Estimated by a model fitted to DFT

When Cu2S(101) covered by Pt2Si(100) is calculated with ML-r2SCAN+rVV10 (remark: this method failed a lab check: work of separation), the work of interfacial separation is 1.82 J/m².
When Ba3SnO(100) covered by Ti2AlC(0001) is calculated with ML-r2SCAN+rVV10, the work of interfacial separation is 2 J/m².
When BaMoO3(100) covered by CuAl(10-1) is calculated with ML-r2SCAN+rVV10, the work of interfacial separation is 1.92 J/m².
When Fm-3m TaC(100) on I4/mmm Na4OI2(001) is calculated with ML-r2SCAN+rVV10 (remark: this method failed a lab check: work of separation), the work of interfacial separation is 0.41 J/m².
We ran ML-r2SCAN+rVV10 on P6/mmm NbAu2(10-10) on P63/mmc Na3Sb(10-10) (remark: this method failed a lab check: work of separation) and found that its work of interfacial separation is 1.61 J/m².
When Ga(111) covered by VB2(10-12) is calculated with ML-r2SCAN+rVV10, the work of interfacial separation is 2.97 J/m².
When Co2MnSi(110) covered by ScPt3(111) is calculated with ML-r2SCAN+rVV10, the work of interfacial separation is 3.89 J/m².
When KTaO3(110) covered by BaHfN2(001) is calculated with ML-r2SCAN+rVV10, the work of interfacial separation is 0.79 J/m².
We ran ML-r2SCAN+rVV10 on RuAl(110) in contact with CuAl2-type Ni2B(112) (remark: this method has passed no lab check, and failed one on pairs that react) and found that its work of separation (WoS) is 4.37 J/m².
When Ir(001) in contact with monoclinic tungsten trioxide-type WO3(010) is calculated with ML-r2SCAN+rVV10 (remark: this method failed a lab check: a work of adhesion's change between two substrates), the work of separation (WoS) is 0.78 J/m².
We ran ML-r2SCAN+rVV10 on Fm-3m NbN(100) on R-3m Bi2Te2S(0001) (remark: this method failed a lab check: work of separation) and found that its work of interfacial separation is 0.76 J/m².
We ran ML-r2SCAN+rVV10 on DyH2(111) covered by HfRu(110) and found that its work of interfacial separation is 2.35 J/m².